Estimated by a model fitted to DFT

{"formula": "Fm-3m NdTe(100) on I-4 Ni3P(100)", "xc": "surrogate r²SCAN+rVV10", "work of separation [J/m²]": 2.25}
{"formula": "Pnma CaSnO3(001) on P63mc GaN(11-20)", "xc": "surrogate r²SCAN+rVV10", "work of separation [J/m²]": 1.64}
{"formula": "C2/m Ni3Sn4(20-1) on R-3m NaHoS2(10-11)", "xc": "surrogate r²SCAN+rVV10", "remark": "this method failed a lab check: work of separation", "work of separation [J/m²]": 0.97}
{"formula": "R-3m NaScO2(10-14) on Fm-3m GeTe(110)", "xc": "surrogate r²SCAN+rVV10", "work of separation [J/m²]": 0.4}
{"formula": "Pm-3m BaNbO3(100) on I4/mcm Pt3Ge(101)", "xc": "surrogate r²SCAN+rVV10", "work of separation [J/m²]": 2.59}
{"formula": "Cmcm Hf3AlN(010) on Pnma SrZnO2(001)", "xc": "surrogate r²SCAN+rVV10", "remark": "this method failed a lab check: work of separation", "work of separation [J/m²]": 3.27}
{"formula": "P63/mmc Os(10-10) on R-3m LiRhO2(10-14)", "xc": "surrogate r²SCAN+rVV10", "remark": "this method failed a lab check: work of separation", "work of separation [J/m²]": 2.7}
{"formula": "Pmc21 AlInN2(010) [wurtzite (10-10)] on Fm-3m SrO(100)", "xc": "surrogate r²SCAN+rVV10", "work of separation [J/m²]": 0.94}
{"formula": "F-43m GaAs(111)B on P63/mmc MnTe(0001)", "xc": "surrogate r²SCAN+rVV10", "work of separation [J/m²]": 0.77}
{"formula": "P63/mmc Lu(0001) on R-3m Ba3Nb2O8(0001)", "xc": "surrogate r²SCAN+rVV10", "remark": "this method failed a lab check: work of separation", "work of separation [J/m²]": 0.83}
{"formula": "Fm-3m Ir(111) on Pm-3m ZrIr3(100)", "xc": "surrogate r²SCAN+rVV10", "work of separation [J/m²]": 5.41}
{"formula": "P4/mmm CuAu(001) on R-3c GaF3(11-20)", "xc": "surrogate r²SCAN+rVV10", "remark": "this method failed a lab check: work of separation", "work of separation [J/m²]": 0.95}
{"formula": "P63/mcm Zr5Al3C(0001) on P63/mmc Mg(10-10)", "xc": "surrogate r²SCAN+rVV10", "work of separation [J/m²]": 2.22}
{"formula": "R-3m Sr3P2O8(0001) on P-3m1 MgO2H2(0001)", "xc": "surrogate r²SCAN+rVV10", "work of separation [J/m²]": 1.02}
{"formula": "P6222 TaGe2(0001) on R32 Ni3Se2(10-11)", "xc": "surrogate r²SCAN+rVV10", "work of separation [J/m²]": 2.12}
{"formula": "P63/mmc Ti2GaN(0001) on R-3m KLaO2(10-14)", "xc": "surrogate r²SCAN+rVV10", "remark": "this method failed a lab check: work of separation", "work of separation [J/m²]": 0.93}